| compound | symmetry | theory | estimated band gap [eV] |
|---|---|---|---|
| Na3ZrF7 | Cm | ML-HSE06 | 8.50 |
| NaCoSnO4 | P2/m | ML-HSE06 | 3.99 |
| K2NpSbTe4 | P2/m | ML-HSE06 | 1.46 |
| ZrTi2N4 | R-3m | ML-DD-RSH-CAM with spin-orbit coupling | 0.94 |